Estimates, from a fitted model

# ML-estimated bulk modulus K [GPa]
NaPPbO4 = 45.6
Li2Dy2IrO6 (lithium dysprosium iridium oxide) = 118
Mg4Mn3Si5 (magnesium manganese silicide) = 86
Pd-Ni compound Pd0.92Ni0.08 = 193
cubic Ba2FeReI6 (barium iron rhenium iodide) [Fm-3m, no. 225] = 22.7
BiSeCl [P63mc] = 30.4
hexagonal Ti-Zr compound Ti0.65Zr0.35 [P63/mmc, no. 194] = 97
La2SeO4 = 91
GdB2Rh2C = 192
Se0.96V0.04 = 15.5
cubic Sc-Ir compound ScIr3 [Pm-3m, no. 221] = 248
Zr-Pd compound ZrPd2 = 151
TbP12 (terbium phosphide) = 41.0
Ti-Ga compound TiGa2 = 108
Zr0.97Tm0.03H1.96 (zirconium thulium hydride) = 116
Sr0.01CaC1.01Rh0.01Si0.98O5 = 103
TeClO = 24.5
EuI3 [R-3] = 15.2
tetragonal B2PS5 [I4/mcm, no. 140] = 14.6
SrKF3 (strontium potassium fluoride) = 43.7
Cu(BrO3)2 = 23.2
Co3Sb = 133
Mg1.2Cd0.8Si (magnesium cadmium silicide) = 58
orthorhombic Fe2O (iron oxide) [Pnnm, no. 58] = 126
GdNdO3 [R-3c] = 139
Ni0.8Ca0.2O [Fm-3m] = 168
FeIrO3 = 232
Fe0.95Co0.05Te0.92 = 35.2
Ni2PdO4 (nickel palladium oxide) = 169
Cd2Sn = 45.9
Cu3Cr2(SiO4)3 = 149
LaHoRu3O9 = 187